amorphous La$_{0.51}$Al$_{0.2}$Ta$_{0.15}$Ti$_{0.14}$O$_{1.72}$ by ML-r²SCAN+rVV10 (remark: a learned potential made the glass) -> per-atom formation energy -3.5 eV/atom
amorphous Fe$_{0.68}$B$_{0.28}$Nb$_{0.04}$ by ML-DFT-r2SCAN (remark: a learned potential made the glass) -> per-atom formation energy 0.0 eV/atom